| compound | space group | system | method | remark | donor level (+/0) above Ev [eV] |
|---|---|---|---|---|---|
| Ti3Sr2O8 | C2/m | H_i | ML-r2SCAN with HSE06 band edges | further charges may be stable | 3.74 |
| SrVO2(SeO3)F | Pbca | Ni on V's site | ML-r2SCAN with HSE06 band edges | further charges may be stable | 1.75 |
| SrMgGe | Pnma | interstitial Mg | ML-DFT-HSE06 | further charges may be stable | 0.34 |
| Li2CaSb12 | Pbcn | W_Sb | ML-r2SCAN with HSE06 band edges | further charges may be stable | 0.32 |
| MnSi6N8 | Imm2 | N vacancy | ML-DFT-HSE06 | further charges may be stable | 2.64 |
| Sc2S3 | Fddd | Zr on Sc's site | ML-DFT-HSE06 | further charges may be stable | 1.94 |
| Y2O2S | P63/mmc | S_i | ML-DD-RSH-CAM | further charges may be stable | 1.14 |
| Zn2SnO4 | P4122 | Sb on Sn's site | ML-DFT-HSE06 | further charges may be stable | 3.31 |
| BeCd4Se5 | I-4 | Se_i | ML-DFT-HSE06 | further charges may be stable | 0.40 |
| InGaP2 | R3m | P_In | ML-DFT-HSE06 | further charges may be stable | 1.06 |
| CaGeO3 | Pnma | Tm_Ca | ML-r2SCAN with HSE06 band edges | further charges may be stable; 4f levels left out | 3.90 |
| GaIn3O6 | Ia-3 | O_i | ML-DFT-HSE06 | further charges may be stable | 0.79 |
| Ga2InP3 | I-4m2 | V_P | ML-DD-RSH-CAM | further charges may be stable | 1.18 |
| ZnMgSe2 | P-4m2 | Sc_Mg | ML-DD-RSH-CAM | further charges may be stable | 3.21 |
| Zn2TeS | Cm | In on Zn's site | ML-r2SCAN with HSE06 band edges | further charges may be stable | 1.93 |
| La3InN4 | Cm | Sn_In | ML-r2SCAN with HSE06 band edges | further charges may be stable | 1.83 |